Estimates, from a fitted model

# ML-estimated energy of formation [eV per atom]; ML-estimated thermal conductivity [W/m·K]; ML-estimated bulk modulus [GPa]; ML-estimated melting point [kelvins]; ML-estimated modulus of elasticity [GPa]
RhKF4 -2.28 2.36 55 1000 64
LaO (Fm-3m) -3.13 42.5 130 2700 167
Mg3S2 -1.26 16.3 60 1500 78
thulium(III) bromide -2.16 1.31 17.3 1200 23.1
Fe4Si3Pb3O15 -2.08 3.03 81 1300 101
BiMn2KF12 -2.53 0.95 24.6 710 37.2
Rb4CdI6 (R-3c) -1.48 0.409 11.0 760 14.5
LiSe -1.04 1.60 27.5 900 40.3
cesium tetrachloroaurate -1.09 0.69 12.1 560 13.0
Ti0.97Ge0.03S1.043 -1.50 6.8 128 2100 198
Pb0.94Ba0.06Se -0.58 1.28 51 1300 66
In3Ta 0.03 7.4 94 1400 136
cerium monoxide -3.16 15.5 131 2900 182
HfCd2 -0.14 21.0 92 1300 111
GeHg (Cmcm) 0.09 17.7 44.1 450 34.4
FeI3 -0.30 1.11 12.8 620 20.1
Ag2MgNa2SeS2 -0.96 0.78 43.0 1200 53
gold(I) fluoride (P4_2/ncm) -0.56 2.03 27.0 590 17.4
Ag0.15Te0.85 -0.03 8.4 32.3 640 39.5
LaGa3 -0.59 22.4 67 1400 101
In3Ba2I13 -1.06 0.332 12.3 660 18.0
Y3Te4 -1.61 2.26 49.3 1900 68
CrTiLaSeO7 -2.58 1.62 91 1500 118
iron(II) selenate (Cmcm) -1.18 4.08 58 1000 93
B3PPbSe9 -0.25 1.08 21.6 790 26.3
Rh2TlTi -0.53 18.9 181 1700 165
tantalum oxytrifluoride -3.27 2.69 58 960 112
SbN 0.20 12.1 51 1000 102
Sn2Pr6Li4Se15 -1.64 0.77 46.9 1300 60
Gd2SSe2 -2.23 1.48 69 1800 82
Ge5Pt4 -0.43 15.2 157 1100 143
PrTiBi2ClO6 -2.42 1.22 81 1500 104